Learned estimates of DFT results for real and hypothetical materials:

ML-r2SCAN predicts that LaHfNbO5 (space group Pbam) (remark: without LO-TO splitting) has a maximum zone-center phonon frequency (no LO-TO splitting) of 761 cm^-1.
ML-r²SCAN+rVV10 gives C26H27NO4 (space group P1) a CBM effective mass of 9.7 m0.
ML-r²SCAN+rVV10 predicts that the interface between Re (0001) and NbB (010) (CrB type) (remark: this method failed a lab check) has a work of separation (WoS) of 4.94 J m-2.
ML-r2SCAN gives WMn2C3 (space group P-62m) a bulk modulus B of 290 GPa.
ML-r²SCAN+rVV10 gives Ba2RuRhSi2 (space group P-4m2) a bulk modulus B of 30.9 GPa.
ML-HSE06 predicts that Ge2BiSbAs2O10 (space group P-1) has an ε∞ of 3.78.
ML-r²SCAN+rVV10 with HSE06 band edges gives R-3m Sb (01-15) on top of P63/mmc BN (0001) (remark: this method failed a lab check) a Schottky barrier Φn of 2.81 eV.
ML-r²SCAN+rVV10 gives the interface between TiN (001) and AlF3 (01−12) (rhombohedral trifluoride type) (remark: this method failed a lab check) a work of separation (WoS) of 0.59 J m-2.